A fitted model's guesses for real and hypothetical materials (not simulated directly):

We ran ML-HSE06 on GaSi3AgHg2S7 [Cmc21] and found that its predicted band gap E$_g$ is 2.0 eV.
We ran ML-HSE06 + spin-orbit coupling on the Al$_{0.625}$Ga$_{0.375}$As$_{0.5}$Sb$_{0.5}$–InAlAs (In content 93.75%) heterointerface, strained to In$_{0.625}$Ga$_{0.375}$As (001) (remark: this method failed a lab check) and found that its E$_c$(In$_{0.9375}$Al$_{0.0625}$As) - E$_c$(Al$_{0.625}$Ga$_{0.375}$As$_{0.5}$Sb$_{0.5}$) is -1.1 eV.
We ran ML-r2SCAN on a learned potential's paths on Se migration by the vacancy mechanism in La4As3Se [Cmmm] (path: the easiest) and found that its migration energy barrier is 2.9 eV.
When sodium lutetium sulfide (0001) covered by ScNiSb(110) is calculated with ML-r2SCAN+rVV10 with HSE06 band edges, the E$_v$(ScNiSb) - E$_v$(NaLuS$_2$) is 1.6 eV.
We ran ML-HSE06 on AtBa$_3$LiO$_8$Zr$_3$ [P$\bar{1}$, No. 2] and found that its predicted band gap E$_g$ is 0.6 eV.
When Ni$_3$Si$_4$Zn [Im$\bar{3}$m, No. 229] is calculated with ML-r2SCAN, the rigidity modulus is 36 GPa.
We ran ML-r2SCAN+rVV10 on Lu$_2$Na$_3$Se$_6$Y [C2/m, No. 12] and found that its heat of formation is -2.0 eV per atom.
When K4Ni2Sn23 [P42/mmc] is calculated with ML-HSE06, the heat of formation is -0.1 eV per atom.
When interstitial H in MgNbO3 [P-1] is calculated with an ML model of the study of a defect (r2SCAN, against HSE06's band edges) (remark: further charges may be stable), the mid-gap defect formation energy in the most favourable chemical-potential limit is 1.5 eV.
We ran ML-r2SCAN on Pd5Pb3 [Cmcm] and found that its heat of formation is -0.3 eV per atom.
When AlGaTe$_5$ [Cm, No. 8] is calculated with ML-r2SCAN+rVV10, the electron band mass is 0.3 m₀.
When bilayer KC2H3O3 is calculated with ML-r2SCAN+rVV10 (remark: this method failed a lab check), the work of separation W$_{sep}$ is 0.22 J m-2.